Rough figures, taken from calculations and perturbed at random.

If you need the transition level above valence band (-1/-2) for the Mg-F pair (Mg_In–F_i) in c-In2O3 (remark: Mg_In–F_i can rearrange into a lower defect), approximate DFT (r2SCAN) gives about 1.20 eV.
The entry for the Mg-vacancy pair (Mg_In–V_In) in bixbyite In2O3 records the approximate PBE0 transition level above valence band (0/-1) as about 1.86 eV.
Note on the Ge-vacancy pair (Ge_Si–V_Si) in alpha-quartz SiO2 (P3221, No. 154) (remark: a lower state of Ge_Si–v_Si(+1) may be missing; Ge_Si–v_Si can rearrange into a lower defect): transition level above valence band (+1/0) with approximate hybrid DFT (HSE06) is 1.83 eV.
For the Nb-H pair (Nb_Mo–H_i) in molybdenite (MoS2) (P63/mmc, No. 194) (remark: at or just beyond a band edge in HSE06), the approximate DFT (r2SCAN) transition level above valence band (0/-1) is about 1.8 eV.
